Throughout this document, values are a machine-learned model's estimates of what the named functional would produce, not calculations or measurements. Some random noise has been added.

The estimated r2SCAN number for the relaxed work of separation of baddeleyite-type ZrO2(111) covered first with O at a dose of 5.4e14 cm^-2 and then with In(101) (remark: not checked against measurements) is 1.08 J/m².
What does estimated r2SCAN+rVV10 give for the relaxed separation work (lower of the values for leaving the impurity on the film or on the substrate) of CoAl(110) on MoB2(10-14) (rhombohedral MoB2 structure) with 4.3 atoms/nm² of H between them (remark: this method has passed no lab check, and failed one on pairs that react)? about 2.9 J/m².
In the case of Pb(111) deposited over 10.0 atoms of P per square nanometre on rock salt-type NaCl(110) (remark: this method failed a lab check: a work of adhesion's change between two substrates), the relaxed work of separation from estimated r2SCAN+rVV10 is 0.3 J/m².
The interfacial work of separation (both surfaces relaxed, impurity retained by the one that binds it more strongly) obtained with estimated r2SCAN for Al3Sc(111) bonded to B-ended HfB2(0001) (aluminium diboride structure) with N at an areal density of 11.8 nm^-2 in between (remark: not checked against measurements) is about 0.9 J/m2.
According to estimated r2SCAN, the relaxed separation work (lower of the values for leaving the impurity on the film or on the substrate) for OsO2(110) (rutile structure) covered first with an amount of H equivalent to 0.60 ML and then with Pd(111) (remark: not checked against measurements) equals 0.7 J/m2.
The table lists the estimated r2SCAN+rVV10 film-substrate work of separation (including relaxation, with the impurity remaining on the surface where it is more stable) for the interface between Ni(001) and SiC(110) (zinc blende structure) containing B at a coverage of 0.78 ML (remark: this method failed its lab check) as 3.4 J/m².
For the Ce(111)/ZrC(001) (rock salt structure) boundary decorated with B at an areal density of 8.1 nm^-2 (remark: not checked against measurements), estimated r2SCAN gives the relaxed interfacial work of separation as 2.7 J/m².
Within the estimated r2SCAN approximation, the work of separation after relaxation for an interface holding 8.1e14 H atoms per square centimetre between In(101) and B-ended aluminium diboride-type TaB2(0001) (remark: not checked against measurements) takes the value 0.3 J/m2.
For the relaxed work of adhesion for rutile-type MgF2(101) covered first with a sheet density of 1.1e15 Mn atoms per cm² and then with Tl(0001) (remark: this method failed a lab check: a work of adhesion's change between two substrates), the estimated r2SCAN+rVV10 value is about 0.34 J/m².
